Ni(111)/BaO-terminated BaSnO3(001) (cubic perovskite type) interface | ML-r2SCAN+rVV10 with HSE06 band edges | Ec − EF at the interface: -0.19 eV
CrPbSe2(01-12) slab in R-3m | ML-RPBE | WF: 4.47 eV
InP0.6875Sb0.3125/GaAs0.125Sb0.875 interface, (001) orientation, at the in-plane lattice constant of InP | ML-HSE06+SOC (remark: this method failed a lab check) | valence-band edge of InP0.6875Sb0.3125 above that of GaAs0.125Sb0.875: -0.42 eV
Ge19SbS36 in P-3m1 | ML-r²SCAN | G-modulus: 17.8 GPa
InP in P6_3mc, Si on the In site (Si_In) | ML-DD-RSH-CAM (remark: further charges may be stable) | E(+/0) - E_VBM: 1.59 eV
Zn2PtS4 in I-4 | ML-r2SCANh (remark: without LO-TO splitting) | maximum zone-center phonon frequency (no LO-TO splitting): 377 cm-1
Pt2FeB2 in P-3m1 | ML-r²SCAN | K0: 221 GPa
BaZn3(BO3)2F2 in P-3, single B ↔ Zn site swap, charge: 0 | ML-r²SCAN | total energy change on exchanging the positions of two nearby atoms: 2.50 eV
BaWO4(001)/HfB2(10-11) interface | ML-r2SCAN+rVV10 (remark: this method failed a lab check) | work of separation W_sep: 1.24 J/m²
Ti in Ru at 800 K | ML-r²SCAN | free energy of solute segregation to grain boundaries: -0.28 eV
RbSrPbO3 in P2_13 | ML-r²SCAN | enthalpy of formation: -1.83 eV atom⁻¹
MgIBr in P-1 | ML-HSE06 | predicted energy gap: 4.65 eV